| compound | space group | method | E_coh [eV atom⁻¹] |
|---|---|---|---|
| Si16RhCN16 | No. 8 | ML-r²SCAN | 5.94 |
| Zr6CP2 | No. 14 | ML-r²SCAN | 6.42 |
| Al4Zn3Ag8AuSe12S4 | Cm | ML-r²SCAN | 3.22 |
| Mn2Ru3Ga | No. 65 | ML-r²SCAN | 4.92 |
| KAgZnTe2 | Pnma | ML-r2SCAN+rVV10 | 2.77 |
| Zr3Co2CrGa3 | No. 42 | ML-r²SCAN | 4.71 |
| Th2PI2 | No. 164 | ML-r²SCAN | 5.11 |
| Cs3W2Si2N8 | Pmm2 | ML-r²SCAN | 5.16 |
| Ba3Zn2Sb10Se20 | No. 63 | ML-r2SCAN+rVV10 | 3.34 |
| Pt2SrAg3 | P4/mmm | ML-r²SCAN | 3.88 |
| TmMg2 | I4/mmm | ML-r2SCAN+rVV10 | 2.80 |
| Si6Sn2Te7S | Pm-3m | ML-r2SCAN+rVV10 | 3.47 |
| CoPd4Ga5 | No. 123 | ML-r²SCAN | 4.06 |
| K2AgGaF6 | Fm-3m | ML-r²SCAN | 3.90 |
| CaTiNbSi3 | No. 186 | ML-r²SCAN | 5.05 |
| Ca2ZrAg3 | C2 | ML-r²SCAN | 3.22 |